Estimated by a model fitted to DFT

4H-SiC (P63mc), F_C-Se_Si
functional: ML-estimated HSE06
complex binding energy (energy cost of separating the pair) for Fermi energy at the valence band edge: -1.44 eV

monoclinic HfO2 (P21/c), Al_Hf-B_Hf
functional: ML-predicted HSE06
complex binding energy (energy cost of separating the pair) for Fermi level at the host's own trapped hole's level: 1.36 eV